Estimates for ideal, clean interfaces

1. β-Ba2TiO4 (10-1) covered by orthorhombic Sc2S3 (001): ML-predicted r2SCAN+rVV10 separation work 1.4 J/m2
2. P63/mmc Hf(0001) on C2/m NbAs2(20-1): ML-predicted r2SCAN+rVV10 separation work 3.7 J/m2
3. P63/mmc BaAgSb(10-10) on F-43m InSb(110): ML-predicted r2SCAN+rVV10 separation work 0.8 J/m2
4. cubic ZnS (110) covered by orthorhombic W2C (010): ML-predicted r2SCAN+rVV10 (remark: this method failed a lab check: work of separation) separation work 2.1 J/m2
5. Fm-3m NbN(100) on Im-3m Nb(110): ML-predicted r2SCAN+rVV10 separation work 3.3 J/m2
6. perovskite KTaO3 (110) covered by tetragonal CuGaSe2 (110): ML-predicted r2SCAN+rVV10 separation work 1 J/m2
7. B-terminated HfB2 (0001)–Co (0001) interface: ML-predicted r2SCAN+rVV10 (remark: this method has passed no lab check, and failed one on pairs that react) ideal work of separation (W_sep) 5.1 J/m2
8. body-centered tetragonal In (001) covered by cubic Fe (110): ML-predicted r2SCAN+rVV10 separation work 2.5 J/m2